# Surrogate-model predictions (not calculations)

- B4Sb7Ir4Au (space group Cmcm): ML-r²SCAN universal anisotropy index A^U 0.46
- La3Ag4W6Au12 (space group Ibam, No. 72): ML-r²SCAN universal anisotropy index A^U 0.54